Estimated by a model fitted to DFT

{"compound": "P63mc CdSe(11-20) on P-1 Mg2V2O7(001)", "method": "ML-estimated r2SCAN+rVV10", "ideal work of separation (W_sep) [J/m2]": 0.35}
{"compound": "Cu3Au-type HfIr3(111) with an orthorhombic AuSn4(010) overlayer", "method": "ML-estimated r2SCAN+rVV10", "ideal work of separation (W_sep) [J/m2]": 2.78}
{"compound": "Pnma HfSi(110) on Immm Sr2PdO3(001)", "method": "ML-estimated r2SCAN+rVV10", "remark": "this method failed a lab check: work of separation", "ideal work of separation (W_sep) [J/m2]": 1.53}
{"compound": "cubic CoGa(110) with a cubic YH2(111) overlayer", "method": "ML-estimated r2SCAN+rVV10", "ideal work of separation (W_sep) [J/m2]": 2.03}